Estimates, from a fitted model

compound | ML-estimated band gap [eV]
Cd0.8Be0.2Te is 1.91
CoTl2Sr2Se6 is 0.96
K2Ti3Eu0.02La1.98O10 (space group I4/mmm) is 3.43
CsSn0.1Ge0.9Br3 (space group R3m, No. 160) is 2.38
Al2Yb2SrO7 is 3.88
TeMg2Bi2 (space group P-3m1) is 0.17
RbBa2Br5 is 6.13
SnCeLiS4 is 1.95
MoLaN3 is 1.08
LiSrPO4 is 7.70
B2Cr2O9 is 2.17
CsLi1.4K0.6Sb is 1.25
AuSnCsS3 is 2.44
GaI4 is 2.76
Ti2Li6O7 is 4.19
ZnIn4Sb4Te is 0.48